orthorhombic CaGaAlSe4 (calcium gallium aluminum selenide) (Ama2) by ML-r2SCAN+rVV10 → effective mass (holes) 0.86 mₑ
monoclinic PbGdTaO6 (lead gadolinium tantalum oxide) (P21/c) by ML-r2SCAN+U → effective mass (holes) 4.5 mₑ